ML-r2SCAN+rVV10 gives amorphous Si0.6Zn0.17B0.15Al0.08O1.715 (remark: a learned potential made the glass) a formation energy E_f of -2.7 eV atom⁻¹. ML-r2SCAN+rVV10 gives amorphous Hf35Si33Zr32 oxide (remark: a learned potential made the glass) a ρ of 5.7 g cm⁻³. ML-HSE gives MoGdO4Cl(10-1) (C2/m, no. 12) (from the bulk band edges) an E_vac − E_VBM of 8.9 eV. ML-r2SCAN+U predicts that Ni2V2O7 (nickel pyrovanadate) (P21/c, no. 14) has a mh* of 5 m₀.